Surrogate-model predictions

hexagonal V2AlC (0001)/hexagonal YCu5 (10-10) by ML-predicted r2SCAN+rVV10 => work of separation 3.58 J/m²
SiO2 (100) [I-42d]/tetragonal WO3 (001) by ML-predicted r2SCAN+rVV10 => work of separation 1.47 J/m²